Rough figures, taken from calculations and perturbed at random.

In the approximate r2SCAN description of a nearest-neighbor In_Sn–V_O pair in rutile SnO2 (#136), the lowest calculated energy vs. the NN pair (charge +1, separation 4.26 Å) is 0.70 eV.
Modelling a nearest-neighbor Zn_Ga–V_Ga pair in zinc-blende GaP (#216) (remark: Zn_Ga–v_Ga can rearrange into a lower defect) with approximate r2SCAN, one finds that the lowest calculated energy vs. the NN pair (charge -4, separation 5.45 Å) is -0.32 eV.
For a system consisting of F on O's site next to Lu on Hf's site in monoclinic HfO2 (P21/c), the approximate r2SCAN lowest calculated energy vs. the NN pair (charge 0, separation 4.77 Å) is about 0.29 eV.
Turning to La on Zr's site next to a vacancy of O in monoclinic ZrO2 (P21/c), the approximate r2SCAN lowest calculated energy vs. the NN pair (charge +1, separation 4.31 Å) amounts to about 1.03 eV.
Q: What is the approximate r2SCAN lowest calculated energy vs. the NN pair (charge -1, separation 4.52 Å) for Ca on Hf's site next to F on O's site in monoclinic HfO2 (P21/c)? A: about 0.40 eV.
Within the approximate r2SCAN approximation, the lowest calculated energy vs. the NN pair (charge -2, separation 4.59 Å) for C on O's site next to Ti on Hf's site in HfO2 (Pca21) takes the value about 0.82 eV.
The predicted lowest calculated energy vs. the NN pair (charge +1, separation 4.56 Å) for a nearest-neighbor Sr_La–V_O pair in rhombohedral LaAlO3, using approximate r2SCAN, is -0.06 eV.
As for a nearest-neighbor Li_Zn–V_Zn pair in Ga1 In1 O4 Zn1 (#10, long-range-ordered alloy), the lowest calculated energy vs. the NN pair (charge -3, separation 4.68 Å) with approximate r2SCAN comes out at 0.1 eV.
For a system consisting of a nearest-neighbor C_O–Mg_Hf pair in m-HfO2, the approximate r2SCAN lowest calculated energy vs. the NN pair (charge -4, separation 4.24 Å) is -0.99 eV.
